Estimates, from a fitted model

Columns: ML-estimated total thermal conductivity [W/(m K)]; ML-estimated melting point [kelvin]
SrFPbBiSe0.15S2.85, 0.81, 1161
RbEu(WO4)2, 3.08, 1503
molybdenum tetrabromide, 1.77, 592
Al0.3B0.7N, 38.2, 1769
palladium tetrachloride [Cmmm], 3.44, 387
Cu0.68Ag0.3InO0.06Se1.94, 1.39, 1124
Ba2NaClO6, 1.88, 1212
Y2MnO4, 4.70, 2156
Sc4Al2O9, 10.5, 2441
Tl5Mn2S5, 0.60, 835
Ge2H3Br11, 0.92, 287
HoZnBi, 7.6, 1491
Zr0.79Ti0.21CoSb, 11.6, 1857
RbDy2PCl10, 0.55, 647
Sr2ZnScAs0.3P0.7O3, 2.18, 1950
CsEuSe2, 1.35, 1406
SmWO4, 3.56, 1917
SnGaO3, 11.0, 1512
Sc1.65Yb0.35Si2O7 [C2/m], 5.6, 2088
yttrium sesquiselenide, 2.59, 1883
Zr0.91Y0.09O1.926, 3.21, 2406
Sr3Hf2S7, 1.17, 1830
LiSnBi, 17.6, 587
Mg2Ge0.16Si0.84, 4.27, 1330
AlGaHgO4, 3.16, 1439
AgSbSeO [P4/nmm], 0.66, 999
Al0.1In0.9As, 7.8, 1175
CaBiPbS3F [P4/nmm], 0.95, 1198
ClLaO4Te [Pc], 2.19, 1360
BaLaAl3O7, 2.11, 2089
Al0.05Cu0.32Bi1.95Se3, 0.61, 936
Zr0.5Ti0.5Zn2, 19.4, 1391